crystal & symmetry & theory & remark & result \\
\hline
amorphous Si0.72La0.2Al0.08O1.86 & - & ML-HSE & a learned potential made the glass & estimated Eg including tail states 5.78 eV \\
ordered Sr0.5Ca0.5H2 & Pnma, no. 62 & ML-r²SCAN & - & estimated energy gap 3.21 eV \\
amorphous Si68Al32 oxynitride with 36% N & - & ML-r²SCAN & a learned potential made the glass & per-atom formation energy -2.21 eV atom⁻¹ \\
Bi(0001) on TaN-ended Ta2N(−12−11) (ε-Fe2N structure) & - & ML-r2SCAN+rVV10 & this method failed a lab check & separation work 1.52 J/m^2 \\